Rough figures, taken from calculations and perturbed at random

Task: estimate the approximate HSE06 result for the lanthanum–lanthanum complex (La_Zr–La_Zr) in monoclinic O2Zr in P21/c (remark: the host may rearrange around La_Zr–La_Zr(0)).
Answer: association energy (neutral defects, > 0 is attractive) 1.44 eV

Task: estimate the approximate HSE06 result for the tin–vacancy complex (Sn_Ga–V_Ga) in zinc blende AsGa (remark: Sn_Ga–v_Ga can rearrange into a lower defect; v_Ga can rearrange into a lower defect).
Answer: association energy (Sn_Ga[+] + V_Ga[2-] → (Sn_Ga-V_Ga)[-], > 0 is attractive) 0.74 eV

Q: What does approximate HSE06 give for the nitrogen–hydrogen complex (N_P–H_i) in zinc blende InP in F-43m?
A: The association energy (E_F at the VBM, > 0 is attractive) is 1.18 eV.

Q: What does approximate HSE06 give for the tungsten–fluorine complex (W_In–F_i) in GaInO4Zn in P2/m (compositionally ordered alloy) (remark: F_i can rearrange into a lower defect)?
A: The association energy (neutral defects, > 0 is attractive) is 3.26 eV.

Task: estimate the approximate HSE06 result for Hf on La's site next to Si on La's site in hexagonal La2O3 in P-3m1.
Answer: association energy (E_F at midgap, > 0 is attractive) 0.61 eV

Q: What does approximate HSE06 give for the nitrogen–nickel complex (N_Si–Ni_i) in diamond cubic Si?
A: The association energy (E_F at the VBM, > 0 is attractive) is 0.2 eV.

Task: estimate the approximate HSE06 result for the carbon–yttrium complex (C_O–Y_Al) in sapphire (Al2O3) (remark: C_O–Y_Al(-2) has rearranged away from the named sites).
Answer: association energy (E_F at the CBM, > 0 is attractive) 0.29 eV

Task: estimate the approximate HSE06 result for the tantalum–hydrogen complex (Ta_Hf–H_i) in HfO2 in Pca21.
Answer: association energy (Ta_Hf[2-] + H_i[-] → (Ta_Hf-H_i)[3-], > 0 is attractive) 0.94 eV

Task: estimate the approximate HSE06 result for the hafnium–zinc complex (Hf_Al–Zn_Al) in w-AlN.
Answer: association energy (Hf_Al[0] + Zn_Al[-] → (Hf_Al-Zn_Al)[-], > 0 is attractive) 0.17 eV

Q: What does approximate HSE06 give for the cadmium–magnesium complex (Cd_Ga–Mg_Ga) in wurtzite GaN in P63mc?
A: The association energy (E_F at midgap, > 0 is attractive) is -0.29 eV.

Q: What does approximate HSE06 give for the nitrogen–fluorine complex (N_O–F_i) in bixbyite In2O3 in Ia-3 (remark: N_O–F_i(+4) can rearrange into a lower defect; N_O–F_i(+4) may not be converged; N_O–F_i can rearrange into a lower defect; F_i can rearrange into a lower defect)?
A: The association energy (N_O[4+] + F_i[0] → (N_O-F_i)[4+], > 0 is attractive) is 0.91 eV.

Task: estimate the approximate HSE06 result for the fluorine–magnesium complex (F_O–Mg_Si) in quartz (O2Si) in P3221 (remark: the host may rearrange around F_O(0); the host may rearrange around Mg_Si(0)).
Answer: association energy (neutral defects, > 0 is attractive) 6.55 eV

Q: What does approximate HSE06 give for the magnesium–zinc complex (Mg_Ga–Zn_Ga) in cubic GaP?
A: The association energy (neutral defects, > 0 is attractive) is -0.13 eV.

Q: What does approximate HSE06 give for the titanium–nitrogen complex (Ti_Si–N_i) in 4H-CSi in P63mc (remark: Ti_Si–N_i can rearrange into a lower defect; N_i can rearrange into a lower defect)?
A: The association energy (E_F at the VBM, > 0 is attractive) is 0.73 eV.

Q: What does approximate HSE06 give for the fluorine–oxygen complex (F_O–O_i) in ordered Hf0.5Zr0.5O2 in Pc (compositionally ordered alloy) (remark: the host may rearrange around F_O–O_i(0))?
A: The association energy (neutral defects, > 0 is attractive) is 3.13 eV.

Task: estimate the approximate HSE06 result for the germanium–hydrogen complex (Ge_C–H_i) in cubic diamond (C) (remark: Ge_C–H_i(0) is lower with its parts further apart).
Answer: association energy (Ge_C[0] + H_i[0] → (Ge_C-H_i)[0], > 0 is attractive) 0.28 eV

Q: What does approximate HSE06 give for Ga on Mg's site next to a vacancy of O in MgO in Fm-3m?
A: The association energy (Ga_Mg[+] + V_O[0] → (Ga_Mg-V_O)[+], > 0 is attractive) is 0.83 eV.

Q: What does approximate HSE06 give for the carbon–vacancy complex (C_Si–V_Si) in beta-N4Si3 in P63/m (remark: C_Si–v_Si(+1) can rearrange into a lower defect; the host may rearrange around C_Si–v_Si(+1); C_Si–v_Si can rearrange into a lower defect; v_Si can rearrange into a lower defect)?
A: The association energy (C_Si[+] + V_Si[0] → (C_Si-V_Si)[+], > 0 is attractive) is 2.76 eV.

Task: estimate the approximate HSE06 result for F on O's site next to Hf on Ga's site in beta-Ga2O3 in C2/m.
Answer: association energy (neutral defects, > 0 is attractive) -0.83 eV

Task: estimate the approximate HSE06 result for the boron–phosphorus complex (B_Si–P_Si) in HfO4Si in I41/amd.
Answer: association energy (B_Si[-] + P_Si[+] → (B_Si-P_Si)[0], > 0 is attractive) 0.56 eV